Machine-learning estimates, not calculations

According to estimated r2SCAN, As$_{\mathrm{i}}$ diffusion in 4H-carborundum in P6$_{3}$mc (neutral) has a migration barrier of 1.82 eV.